Within ML-HSE06, monoclinic titanium oxysulfate (TiO(SO₄)) in No. 15 is found to have a heat of formation of -2.1 eV/atom.
Within ML-r²SCAN+rVV10 with HSE06 band edges, a film of monoclinic As₂Te₃ (100) on hexagonal CuScO₂ (11-22), lattice match 2 is found to have a VBO (As₂Te₃ relative to CuScO₂) of 0.4 eV.
Within ML-r²SCAN+rVV10, Fm-3m Ar(111) on I41/amd HfSiO4(101), fit 2 (remark: this method failed a lab check) is found to have an ideal work of separation (W_sep) of 0.2 J m-2.
Within an ML model of a learned potential, amorphous Sr41Si28Sc19Mg12 oxide is found to have a mass density ρm of 3.7 g/cm3.
35.1La₂O₃–64.9SiO₂ glass (mol%) was studied in ML-r²SCAN+rVV10 (remark: a learned potential made the glass), where its E_form equals -3.5 eV/atom.
Within ML-r2SCAN, MnV on amorphous Al2O3 (remark: a learned potential made the glass; this method failed a lab check) is found to have a WF_eff of 4.0 eV.
Within ML-r²SCAN with HSE06 band edges, a V_O center in monoclinic ZnW₃O₁₀ in No. 14 (defect formation energy minimized over growth conditions) (remark: further charges may be stable) is found to have a formation energy with the Fermi level at midgap of -0.9 eV.
PbSbPo2 in R-3m was studied in ML-r²SCAN+rVV10, where its heat of formation equals -0.1 eV/atom.
Within ML-r²SCAN+U, rhombohedral SmFe(BO₃)₂ in No. 148 is found to have an average electron effective mass of 19 m_0.
cubic strontium disulfate (SrS₂O₇) in No. 205 was studied in ML-r2SCAN, where its static εr equals 4.8.
Within ML-HSE06 + SOC, Al0.8125Ga0.1875As/Al0.3125Ga0.6875As on GaAs(110) (remark: this method failed a lab check) is found to have a VBO (Al₀.₈₁₂₅Ga₀.₁₈₇₅As relative to Al₀.₃₁₂₅Ga₀.₆₈₇₅As) of -0.3 eV.
As₂₆Sb₂₇Si₁₂Te₃₅ glass was studied in ML-r²SCAN+D3 (remark: a learned potential made the glass), where its E_form equals 0.1 eV/atom.
monoclinic K₂CuAgHg₂S₄ in No. 13 was studied in ML-HSE06, where its ε∞ equals 4.9.
HfTa on amorphous Al2O3 with 4.5 O/nm² between them was studied in ML-r2SCAN (remark: a learned potential made the glass), where its work per unit area to separate the interface without relaxation equals 2.8 J m-2.
Within ML-r²SCAN+rVV10, cubic SrCa₃Te₃S in No. 225 is found to have a K0 of 44 GPa.
β-Al₀.₇₅In₀.₂₅GaO₃/β-(Al₀.₂₅Ga₀.₇₅)₂O₃ on a (−201) β-Al₀.₇₅In₀.₂₅GaO₃ substrate was studied in an ML model of a dielectric-dependent hybrid + SOC (remark: this method failed a lab check), where its VBO (β-Al₀.₇₅In₀.₂₅GaO₃ relative to β-Al₀.₅Ga₁.₅O₃) equals 0.1 eV.
Within ML-r2SCAN, the MoZn/amorphous HfO₂ interface (remark: a learned potential made the glass; this method failed a lab check) is found to have a WF_eff of 3.8 eV.
Within ML-r2SCAN, a film of NiSi₂ on 4H-SiC (000-1) is found to have an energy per unit interface area of 1.5 J m-2.
a film of YB₁₂ on AlN (0001) was studied in ML-r2SCAN, where its energy per unit interface area equals 1.8 J m-2.
The (1-11) surface of CsRbMo3O10 in P-1 (from the bulk band edges) was studied in ML-HSE06, where its E_vac − E_VBM equals 8.1 eV.
Within ML-r²SCAN with HSE06's shift, amorphous Hf79Zr15Y6 oxynitride with 49% N (remark: a learned potential made the glass; this method failed a lab check) is found to have a predicted E_Tauc of 3.2 eV.
Within ML-HSE06, trigonal Ca₂MgZnP₂I₂ in No. 156 is found to have a predicted band gap of 2.3 eV.
Within ML-r2SCAN, the (113) surface plane of tetragonal Na₂LaB₁₈ in No. 123 is found to have a ΔE_H₂O* (r2SCAN) of -1.2 eV.
Within ML-r2SCAN, the CrSr/amorphous ZrO₂ interface (remark: a learned potential made the glass) is found to have a work per unit area to separate the interface without relaxation of 3.0 J m-2.